Rough figures, taken from calculations and perturbed at random

We ran approximate HSE06 hybrid DFT on the vacancy–Ti complex (V_Hf–Ti_Hf) in monoclinic HfO₂ (remark: the host may rearrange around Ti_Hf–v_Hf(0); the host may rearrange around Ti_Hf–v_Hf(-1); Ti_Hf–v_Hf can rearrange into a lower defect) and found that its transition level ε(0/−) measured from the VBM is 1.99 eV.